CdTe/Hg0.375Cd0.625S0.25Te0.75 interface, pseudomorphic on CdTe(001) by ML-HSE06 + SOC (remark: this method failed a lab check) -> hole barrier from the first layer into the second -0.12 eV